Machine-learning estimates, not calculations

monoclinic hafnia (space group P21/c), vacancy–P defect pair (VO–PO) / ML-predicted DFT-HSE06 / binding energy (positive if they attract) (P_O(-1) + v_O(+1) → P_O–v_O(0)) 1 eV
3C-silicon carbide (space group F-43m), Be–B defect pair (BeSi–BC) / ML-predicted DFT-HSE06 / binding energy (positive if they attract) (B_C(0) + Be_Si(0) → B_C–Be_Si(0)) 1.7 eV